Approximate values: calculated results with some random noise added.

Based on approximate HSE06 with spin–orbit coupling, the barrier height for holes going from GaAs to In0.3125Al0.3125Ga0.375As for the GaAs/In0.3125Al0.3125Ga0.375As heterojunction, pseudomorphic on GaAs(001) is estimated at 0.19 eV.
The approximate r2SCAN+rVV10 with HSE06 band edges value of the barrier height for electrons going from MoO3 to In2Se3-oct for In2Se3-oct/MoO3 bilayer (remark: unreliable, as it has next to no gap) is about 0.74 eV.
Based on approximate DFT (r2SCAN), the interface segregation energy E_seg with respect to bulk Ge for an interstitial lithium impurity at the film-substrate interface of Si0.5Ge0.5 on Ge(001) (1.55 × 10¹⁴ atoms per square centimeter) (remark: the alloy is an ordered stand-in) is estimated at 0.0 eV.
The approximate r2SCAN+rVV10 with HSE06 band edges result for the barrier height for electrons going from PbFI to BiOCl of BiOCl/PbFI bilayer is about -0.47 eV.
Approximate DFT (r2SCAN) energy barrier for migration within the (1 1 1) plane for P hopping between interstitial positions in calcium fluoride (Fm-3m, fluorite-type, q=-1): about 0.15 eV.
Applied to P in place of As at the interface of Al0.25Ga0.75As on GaAs(001) (1.56×10¹⁴ per cm²), approximate DFT (r2SCAN) gives the change in band lineup (Al0.25Ga0.75As minus GaAs) as about 0.00 eV.
Modelling the vanadium–vacancy pair moving on the Ru sublattice in ruthenium with approximate DFT (r2SCAN), one finds that the E_b(sol–vac) (attraction positive) is -0.01 eV.
For the Cu–Ba complex (Cu(i)–Ba(Hf)) in monoclinic hafnium oxide, the (-1/-3) thermodynamic transition level above the valence band edge at the approximate DFT (r2SCAN) level of theory is 4.98 eV.
The approximate r2SCAN with HSE06 band edges data give the electron Schottky barrier for the interface between ZrSi2 and 6H-SiC(0001) (remark: this method failed its lab check) as about 0.7 eV.
Evaluating the E_seg at the most stable site for Ni in Ti at 550 K with approximate DFT (r2SCAN) gives about -0.7 eV.
Method: approximate DFT (r2SCAN); property: pairing energy (N(O)^{•} + V(O)^{••} → (N(O)-V(O))^{•••}, energy cost of separating the pair); structure: the vacancy–N complex (V(O)–N(O)) in β-gallium oxide; value: about -0.24 eV.
Property: unrelaxed work of separation; system: largely disordered La3Ru deposited on a-HfO2, with 4.5 O/nm² at the interface (remark: a learned potential made the glass); approximate DFT (r2SCAN) value: about 3.22 J m⁻².
